| Formula | Space group | Functional | Result |
|---|---|---|---|
| NaHf2N3 | Immm | ML-r2SCAN, quasi-harmonic to first order | r2SCAN-calculated average linear thermal expansivity at T = 300 K 8.1 ppm/°C |
| BeV31As32 | P-43m | ML-r2SCAN, quasi-harmonic to first order | r2SCAN-calculated average linear thermal expansivity at T = 300 K 8.3 ppm/°C |
| Hf3Ni4Ga4 | P1 | ML-r2SCAN, quasi-harmonic to first order | r2SCAN-calculated average linear thermal expansivity at T = 300 K 10.2 ppm/°C |
| ScFe4Cu2Sn6 | Immm | ML-r2SCAN meta-GGA | mean linear CTE at 300 K 16.3 ppm/°C |
| ZrSe | Pnma | ML-r2SCAN meta-GGA | mean linear CTE at 300 K 9.7 ppm/°C |
| Ti5N6 | Cmcm | ML-r2SCAN, quasi-harmonic to first order | r2SCAN-calculated average linear thermal expansivity at T = 300 K 8.0 ppm/°C |
| Zr3Zn11 | Immm | ML-r2SCAN, quasi-harmonic to first order | r2SCAN-calculated average linear thermal expansivity at T = 300 K 14.7 ppm/°C |
| CaAgAsO4 | I-4 | ML-r2SCAN, quasi-harmonic to first order | r2SCAN-calculated average linear thermal expansivity at T = 300 K 7.4 ppm/°C |
| Sc2ZnAl2 | Cmmm | ML-r2SCAN, quasi-harmonic to first order | r2SCAN-calculated average linear thermal expansivity at T = 300 K 12.7 ppm/°C |
| CaCo2C2 | Fddd | ML-r2SCAN, quasi-harmonic to first order | r2SCAN-calculated average linear thermal expansivity at T = 300 K 7.5 ppm/°C |
| Zn2SeS | P-4m2 | ML-r2SCAN meta-GGA | mean linear CTE at 300 K 7.7 ppm/°C |
| RuPS | P21 | ML-r2SCAN, quasi-harmonic to first order | r2SCAN-calculated average linear thermal expansivity at T = 300 K 5.9 ppm/°C |
| C8H7KS2 | P21/c | ML-r2SCAN+rVV10, quasi-harmonic to first order | r2SCAN-calculated average linear thermal expansivity at T = 300 K 27.3 ppm/°C |
| Ca2FeH6 | Cmmm | ML-r2SCAN, quasi-harmonic to first order | r2SCAN-calculated average linear thermal expansivity at T = 300 K 16.6 ppm/°C |
| Ca4TeO3 | R3m | ML-r2SCAN+rVV10 | mean linear CTE at 300 K 6.7 ppm/°C |
| AgAlS2 | R-3m | ML-r2SCAN, quasi-harmonic to first order | r2SCAN-calculated average linear thermal expansivity at T = 300 K 9.8 ppm/°C |